compound & space group & case & theory & result \\
\hline
Sn$_{2}$CaGe$_{2}$O$_{9}$ & C2/m & absolute temperature 300 K & ML-r²SCAN & lattice thermal conductivity κ$_{pure}$ of isotopically pure material 4 W/(m·K) \\
Y$_{2}$O$_{2}$Po & P$\bar{3}$m1 & temperature: 300 & ML-r2SCAN+rVV10 & average LTC at room temperature excluding isotope scattering, from r2SCAN Boltzmann transport calculations 8 W/(m·K) \\